# Learned estimates of DFT results for possibly hypothetical materials (not simulated directly)

[ML-DD-RSH-CAM] Ra2InNbO6 (space group Fm-3m), V_O center (remark: further charges may be stable): transition level above valence band (0/-1) = 5.00 eV
[ML-r2SCAN with HSE06 band edges] silicon(IV) oxide (SiO2) (space group P3_221), Sb_Si center (remark: further charges may be stable): transition level above valence band (0/-1) = 4.47 eV
[ML-r2SCAN with HSE06 band edges] RaSrAl8O14 (space group Amm2), Co_Al center (remark: further charges may be stable): transition level above valence band (0/-1) = 3.20 eV
[ML-r2SCAN with HSE06 band edges] Na3Sc2NpS6 (space group C2/m), Na vacancy (remark: further charges may be stable): transition level above valence band (0/-1) = 0.29 eV
[ML-r2SCAN with HSE06 band edges] C8H17B10NO (space group P2_1), Be_H center (remark: further charges may be stable): transition level above valence band (0/-1) = 3.58 eV
[ML-r2SCAN with HSE06 band edges] palmierite-type tribarium phosphate, K_Ba center (remark: further charges may be stable): transition level above valence band (0/-1) = 1.27 eV
[ML-r2SCAN with HSE06 band edges] magnesium aluminium oxide (MgAl2O4) (space group Pnma), Be_Al center (remark: further charges may be stable): transition level above valence band (0/-1) = 1.82 eV
[ML-r2SCAN with HSE06 band edges] trilithium vanadate (Li3VO4) (space group I-43m), P_O center (remark: further charges may be stable): transition level above valence band (0/-1) = 3.16 eV